{"compound": "Lu2Ge2O7", "space_group": "No. 227", "method": "ML-HSE06", "predicted band gap E_g [eV]": 5.3}